Estimates, from a fitted model

# ML-estimated formation enthalpy [eV/atom]; ML-estimated Debye temperature θ_D [K]
Nd₃Y₅O₁₂ [Ia3̄d, #230]: -3.86 440
AgO₂: 0.08 310
Ca₆Ti₇Zn₃O₂₃: -3.15 520
Ga3AgTe5: -0.40 190
InHgNi₂: -0.12 230
Y₂N₅: -0.80 460
In₃Ag₂Br₁₁: -0.89 120
Eu2NF: -2.30 290
In₂Pt₃O₉: -1.07 390
Li₃InN₂: -0.49 580
Ag11Ge10: 0.09 230
BaTbGe6: -0.51 260
Sr₄PdO₆: -2.50 400
Hg₃Co: 0.10 130
Pd₃O₂: -0.45 290
Rb₄CaBr₆: -2.15 140
Co₀.₉Fe₀.₁O: -1.31 500
CsV3W2O14: -2.30 330
BaNi: -0.05 150
MgAg2GeS4: -0.66 250
Ca₁₁Ge₁₀: -0.64 340
AgPO₂F₂ [Cmcm, #63]: -2.12 230
Pr₂Sn₂S₇: -1.40 290
EuSi₅ [P6/mmm, #191]: -0.28 410